# Output of a DFT surrogate (not calculations)

[ML-hybrid DFT (HSE06)] tetragonal UNBr (P4/nmm, No. 129): predicted energy band gap = 1.69 eV
[ML-hybrid DFT (HSE06)] rhombohedral TaAc3CsAt3S6 (R-3m, No. 166): predicted energy band gap = 2.10 eV
[ML-hybrid DFT (HSE06)] monoclinic Fe15TiP64 (C2, No. 5): predicted energy band gap = 1.22 eV
[ML-hybrid DFT (HSE06)] triclinic LaRbP2S6 (P-1, No. 2): predicted energy band gap = 3.62 eV
[ML-hybrid DFT (HSE06)] orthorhombic Fe2TaO (Imma, No. 74): predicted energy band gap = 0.00 eV
[ML-hybrid DFT (HSE06)] hexagonal AlZnGeN3 (P61, No. 169): predicted energy band gap = 3.74 eV
[ML-hybrid DFT (HSE06)] SrCa2Bi6O12 (I41): predicted energy band gap = 2.76 eV
[ML-hybrid DFT (HSE06)] tetragonal Ni2RuMnBa (I-4m2, No. 119): predicted energy band gap = 0.00 eV
[ML-hybrid DFT (HSE06)] orthorhombic Re3K2CsO12 (Pbca, No. 61): predicted energy band gap = 5.35 eV
[ML-hybrid DFT (HSE06)] La3YSb4Te4 (P3m1): predicted energy band gap = 0.00 eV
[ML-DD-RSH-CAM with spin-orbit coupling] KNF6 (Pc): predicted energy band gap = 9.50 eV
[ML-hybrid DFT (HSE06)] rhombohedral NiZnSrO3 (R3, No. 146): predicted energy band gap = 3.43 eV
[ML-hybrid DFT (HSE06)] monoclinic La3AsTe2 (C2/m, No. 12): predicted energy band gap = 0.00 eV
[ML-hybrid DFT (HSE06)] cubic Rh2FeTe4 (Fd-3m, No. 227): predicted energy band gap = 0.40 eV
[ML-hybrid DFT (HSE06)] orthorhombic GaI (Cmcm, No. 63): predicted energy band gap = 1.78 eV
[ML-hybrid DFT (HSE06)] tetragonal TiLi2N2 (I-42d, No. 122): predicted energy band gap = 3.37 eV
[ML-hybrid DFT (HSE06)] Mg3MnCr8Te16 (R3m): predicted energy band gap = 0.22 eV
[ML-hybrid DFT (HSE06)] orthorhombic HfIrAgS4 (Imma, No. 74): predicted energy band gap = 1.64 eV
[ML-hybrid DFT (HSE06)] monoclinic RuCeCd2O6 (P21/c, No. 14): predicted energy band gap = 1.69 eV
[ML-hybrid DFT (HSE06)] monoclinic BiAg4U2Li4Br21 (P21/c, No. 14): predicted energy band gap = 1.69 eV
[ML-hybrid DFT (HSE06)] monoclinic Nb3Sr6NaTe6O28 (P21/m, No. 11): predicted energy band gap = 2.79 eV
[ML-hybrid DFT (HSE06)] monoclinic Ga5AgO8 (C2, No. 5): predicted energy band gap = 2.35 eV
[ML-hybrid DFT (HSE06)] tetragonal NbHfBaRbO6 (P4/nmm, No. 129): predicted energy band gap = 3.60 eV
[ML-hybrid DFT (HSE06)] monoclinic Pt9Hf2SbO24 (P2, No. 3): predicted energy band gap = 0.10 eV